A machine-learned model estimated all of the following values to approximate the stated functional; they are not calculations or measurements. Some random noise has been added.

[estimated r2SCAN] The bulk-to-interface segregation energy for As on a host lattice site where Mo (bcc) meets Si(110) (remark: an idealized interface) is -0.9 eV.
The estimated HSE06 number for the incremental interstitial binding energy of an extra W atom between lattice sites added to a vacancy with two B on neighbouring lattice sites in Ge (Fd-3m) (remark: all defects neutral) is about 4.7 eV.
The pairing energy (isolated neutral defects minus neutral pair, positive if bound) for Ga substituting for Sn immediately neighbouring the N interstitial in rutile SnO2, according to estimated HSE06, is about 1.60 eV.
In the estimated r2SCAN description of Bi on a host lattice site at the boundary between Ge(001) and a film of Mo3Ge (remark: an idealized interface), the segregation energy per atom (most stable interface position minus a position inside the semiconductor) is -1.45 eV.
The table lists the estimated HSE06 pair binding energy (neutral charge states, negative if unbound) for a single Sn atom replacing W in the first coordination shell of the Ti_i defect in bulk 2H-WSe2 as 2.41 eV.
The estimated HSE06 number for the binding energy (energy released when two neutral defects form a neutral pair) of Zn on the Zr sublattice next to an interstitial vanadium atom in monoclinic ZrO2 is 6.2 eV.
Estimated separation energy per unit area (after relaxation, impurity kept on the side that minimizes the energy) for NiAl(110) on C49-type HfSi2(101) with 1.3e15 C atoms per square centimetre trapped beneath the film (remark: this method has passed no lab check, and failed one on pairs that react) (estimated r2SCAN+rVV10): 1.9 J/m2.
If estimated HSE06 is used for bulk hexagonal BN containing the Ga-on-B substitution and one Zn atom in place of a host B atom as nearest neighbours (remark: all defects neutral), the resulting defect-defect binding energy is about 0.7 eV.
Our estimated HSE06 estimate of the pairing energy (isolated neutral defects minus neutral pair, positive if bound) for the Al interstitial paired with a single Cu interstitial at nearest-neighbour distance in zinc-blende InP is 0.77 eV.
